| Formula | Functional | Remark | Elastic modulus (E) [GPa] |
|---|---|---|---|
| amorphous La62Hf34Si4 oxide | ML-r2SCAN+rVV10 | a learned potential made the glass | 95 |
| Co-Zr-Si glass (19 at.% Zr and 14 at.% Si, balance Co) | ML-DFT-r2SCAN | a learned potential made the glass; the modulus is about 15% above a fully relaxed glass's | 148 |
| zinc germanium tin oxide glass (Zn₀.₅₆Ge₀.₂₂Sn₀.₂₂O₁.₄₄) | ML-r2SCAN+rVV10 | a learned potential made the glass | 97 |
| W-B glass (26 at.% B, balance W, 2.890 g/cm3) | ML-r2SCAN+rVV10 | a learned potential made the glass | 416 |
| Fe-B-W-Co glass (13 at.% B, 12 at.% W and 10 at.% Co, balance Fe) | ML-DFT-r2SCAN | a learned potential made the glass; the modulus is about 15% above a fully relaxed glass's | 171 |
| amorphous Cu51Hf32Si17 oxide | ML-r2SCAN+rVV10 | a learned potential made the glass | 97 |
| amorphous Co71B20Sc9 | ML-DFT-r2SCAN | a learned potential made the glass; the modulus is about 15% above a fully relaxed glass's | 161 |
| amorphous In43Sn34W14Ti9 oxide | ML-r2SCAN+rVV10 | a learned potential made the glass | 104 |
| amorphous Si47Al45La8 oxide | ML-r2SCAN+rVV10 | a learned potential made the glass | 88 |
| Si₃₀.₄P₃.₈B₃.₄O₃₆.₉N₂₅.₆ glass | ML-r2SCAN+rVV10 | a learned potential made the glass | 126 |
| amorphous C75H25 at 2.713 g/cm³ | ML-r2SCAN+rVV10 | a learned potential made the glass | 522 |
| Ti-Mg glass (45 at.% Mg, balance Ti, 2.172 g/cm3) | ML-r2SCAN+rVV10 | a learned potential made the glass | 67 |